Machine-learning estimates, not calculations

Within surrogate HSE06, the As interstitial in charge state -1 in diamond is found to have an activation energy for migration of 4.15 eV.
Interstitial rhenium diffusion in TiO2 (space group I41/amd) (anatase, charge +2) was studied in ML-HSE06, where its activation energy for migration equals 1.79 eV.
Vacancy-assisted Ba on C sites (with V_C) in TiC (space group Fm-3m) (rock-salt) was studied in ML-predicted r2SCAN, where its rate-limiting migration barrier equals 5 eV.
Within ML-r2SCAN, the As_N-V_N pair in ZrN (space group Fm-3m) (rock-salt) is found to have a migration barrier of 3.67 eV.
In migration by the interstitial mechanism in Ga2O3 (space group C2/m) (β-phase, charge +1) was studied in ML-HSE06, where its kinetic barrier to long-range diffusion equals 0.93 eV.
Within ML-r2SCAN, the C_Te-V_Te pair carrying total charge -2 in ZnTe (zinc-blende) is found to have a long-range migration barrier of 2.17 eV.
Cu_i [+2] in litharge-type SnO was studied in surrogate r2SCAN, where its hopping barrier for long-range diffusion equals 0.62 eV.
Within estimated r2SCAN, indium migration by the interstitial mechanism in HfO2 (space group Pca21) (polar orthorhombic, charge +1) is found to have a migration energy of 1.76 eV.
Within surrogate r2SCAN, the +1 state of the I_C–V_C complex in SiC (space group P63mc) (4H) is found to have a rate-limiting migration barrier of 5.22 eV.
As migration by the interstitial mechanism in GaP (space group F-43m) (zinc-blende, charge -1) was studied in surrogate HSE06, where its migration barrier equals 0.88 eV.
Within ML-estimated r2SCAN, migration of interstitial B in Si3N4 (space group P63/m) (β-phase, charge +3) is found to have a migration energy of 0.64 eV.
Interstitial Br in the -1 charge state in Si (diamond-cubic) was studied in ML-estimated r2SCAN, where its diffusion barrier equals 1.14 eV.
B interstitial [+3] in YF3 (orthorhombic) was studied in ML-r2SCAN, where its migration enthalpy equals 0.88 eV.
Within ML-predicted r2SCAN, Pt(Si) diffusing via V(Si) in TiSi2 (C54) is found to have a long-range migration barrier of 1.36 eV.
H_int in charge state +1 in rhombohedral LaAlO3 was studied in ML-r2SCAN, where its migration barrier equals 0.49 eV.
Nb_Al bound to a nearest-neighbour Al vacancy in charge state -1 in AlAs (space group F-43m) (zinc-blende) was studied in ML-predicted r2SCAN, where its migration energy equals 1.99 eV.